CrSeO₄ (#13) by ML-r2SCAN+U -> elastic tensor component C33 220 GPa
ZrRhPdZn (#47) by ML-DFT-r2SCAN -> elastic tensor component C33 228 GPa
Ba₄Nb₂SeO₁₂ (#160) by ML-DFT-r2SCAN -> elastic tensor component C33 182 GPa
Ba₂SnO₄ (#14) by ML-r2SCAN+U -> elastic tensor component C33 116 GPa
YAgW2O8 (P-1) by ML-DFT-r2SCAN -> elastic tensor component C33 161 GPa
Y₂Ni₂S (#187) by ML-DFT-r2SCAN -> elastic tensor component C33 132 GPa
Mn2CoGe2 (C2/m) by ML-DFT-r2SCAN -> elastic tensor component C33 194 GPa
Cr₂Ru₆W₂Se₁₆S₃ (#2) by ML-r2SCAN+rVV10 -> elastic tensor component C33 124 GPa
Pd₅ZnAl₂ (#139) by ML-DFT-r2SCAN -> elastic tensor component C33 202 GPa
DyMn₂Si₂ (#139) by ML-r2SCAN+rVV10 -> elastic tensor component C33 224 GPa
KSrSnBi₄ (#139) by ML-r2SCAN+rVV10 -> elastic tensor component C33 53 GPa
Cs2Mg3S4 (Ibam) by ML-r2SCAN+rVV10 -> elastic tensor component C33 48 GPa
Mn₄Ta₂O₉ (#9) by ML-r2SCAN+U -> elastic tensor component C33 236 GPa
Cr₂CoAl (#71) by ML-DFT-r2SCAN -> elastic tensor component C33 250 GPa
Zr6Cd5 (Ibam) by ML-DFT-r2SCAN -> elastic tensor component C33 146 GPa
Mn₂PtTe₆ (#25) by ML-r2SCAN+rVV10 -> elastic tensor component C33 51 GPa
C₆H₁₈Br₂O₆S₂Zn (#15) by ML-r2SCAN+rVV10 -> elastic tensor component C33 20 GPa
LaPdGa₆ (#123) by ML-DFT-r2SCAN -> elastic tensor component C33 138 GPa
Zr₅Zn₄Ga (#123) by ML-DFT-r2SCAN -> elastic tensor component C33 134 GPa
La2Au5Ta8Si2 (Cmmm) by ML-DFT-r2SCAN -> elastic tensor component C33 217 GPa
AgHgLaS₃ (#42) by ML-DFT-r2SCAN -> elastic tensor component C33 83 GPa
Na₃LaNi₈ (#160) by ML-DFT-r2SCAN -> elastic tensor component C33 157 GPa
Mo₂Os₅ (#15) by ML-DFT-r2SCAN -> elastic tensor component C33 619 GPa
Sr₅P₁₂Ir₁₀ (#64) by ML-r2SCAN+rVV10 -> elastic tensor component C33 230 GPa
La₅Te₄ (#166) by ML-DFT-r2SCAN -> elastic tensor component C33 74 GPa
Sr₄Al₃ZnSn (#2) by ML-DFT-r2SCAN -> elastic tensor component C33 63 GPa
BiAcS₃ (#161) by ML-DFT-r2SCAN -> elastic tensor component C33 72 GPa
La₂Fe₄IrB₄ (#69) by ML-DFT-r2SCAN -> elastic tensor component C33 278 GPa
Nb6Zn3Sn4Bi4S19 (I-4) by ML-DFT-r2SCAN -> elastic tensor component C33 88 GPa
DySbO₄ (#141) by ML-DFT-r2SCAN -> elastic tensor component C33 348 GPa
Tl₃GeBi₃Se₆S₂ (#1) by ML-r2SCAN+rVV10 -> elastic tensor component C33 41 GPa
Ta₄Ni₄Sn₇ (#139) by ML-DFT-r2SCAN -> elastic tensor component C33 242 GPa